Properties predicted by machine learning for real and hypothetical materials:

formula & method & remark & electron barrier [eV] \\
\hline
molybdenum(110) contact on CaTa$_{4}$O$_{11}$(11-20) & ML-r2SCAN+rVV10 with HSE06 band edges & this method failed a lab check & 1.05 \\
molybdenum disilicide (001) contact on aluminum antimonide (110) & ML-r2SCAN+rVV10 with HSE06 band edges & this method failed a lab check & 0.98 \\
diiron boride (001) contact on Bi$_{2}$Al$_{4}$O$_{9}$(010) & ML-r2SCAN+rVV10 with HSE06 band edges & this method failed a lab check & 1.24 \\
HoHg(110) contact on beryllium silicon nitride (010) & ML-r2SCAN+rVV10 with HSE06 band edges & this method failed a lab check; 4f levels left out & 3.27 \\
SrHg(111) contact on SmSI(0001) & ML-r2SCAN+rVV10 with HSE06 band edges & this method failed a lab check; 4f levels left out & 0.29 \\
Fd-3m ScNi2(111) on P63mc BeO(10-10), fit 3 & ML-r2SCAN+rVV10 with HSE06 band edges & this method failed a lab check & 4.53 \\
Hf$_{3}$Ge(100) contact on titanium nickel tin (110) & ML-r2SCAN+rVV10 with HSE06 band edges & this method failed a lab check & 0.11 \\
scandium arsenide (100) contact on Ba$_{2}$ZnO$_{3}$(001) & ML-r2SCAN+rVV10 with HSE06 band edges & this method failed a lab check & 1.21 \\
I4/mcm Mo5Si3(110) on Cmcm BaPdS2(110) & ML-r2SCAN+rVV10 with HSE06 band edges & this method failed a lab check & 0.01 \\
tantalum arsenide (001) contact on RbSmS$_{2}$(0001) & ML-r2SCAN+rVV10 with HSE06 band edges & this method failed a lab check; 4f levels left out & 2.86 \\
nickel nitride (0001) contact on zinc fluoride (100) & ML-r2SCAN+rVV10 with HSE06 band edges & this method failed a lab check & 1.93 \\
P63/mmc WB2(0001) on P63/mmc CaIn2P2(0001) & ML-r2SCAN+rVV10 with HSE06 band edges & this method failed a lab check & 1.15 \\